Estimates, from a fitted model

Columns: ML-estimated bulk modulus [GPa]; ML-estimated enthalpy of formation [eV/atom]
Cmcm Re3Te 124 0.21
KB2 56 0.02
Cs0.2Rb1.8MnSO4F3 29.5 -2.37
Dy2C2O7 119 -2.78
PbMn 45.5 0.04
YSr4B3O10 79 -3.26
RuEuN3 203 -0.53
I4/mmm In0.97Sb0.03 41.0 -0.04
CaCo2S4 72 -0.93
Cd0.7Sr0.3F2 78 -2.96
BiGaZnS4 37.9 -0.73
BeIn2Ag9As3S16 48.9 -0.30
Zr1.78Ni2Sn1.22 145 -0.65
Re2CeO6 174 -2.38
HgLi2S2 32.8 -0.99
Mo3Sb6.66Te0.34 113 -0.10
Ca4HfTi3O12 166 -3.50
FeSrPS 65 -1.25
CrScCa2Li2Sb5 46.2 -0.76
ZnW0.8Mo0.2O4 141 -2.08
Au0.08Pd0.92Se2 44.1 -0.26
CaSi2PtO6 114 -2.70
Mn4Al2Si4SnH2O18 130 -2.64
Ca2.99Mg0.01Fe1.98Al0.02Si3O12 156 -2.99
R-3m Rb2MgGe2S6 23.3 -1.07
Pbcm CsTe4 14.2 -0.40
RhYO3 195 -2.50
Ta0.1Nb0.9Fe2 224 -0.13
Mo5V4Sr3O28 54 -2.38
La0.78Y0.22H3 68 -0.61
NdCuSeO 87 -2.16
Zr2Er2O7 171 -3.84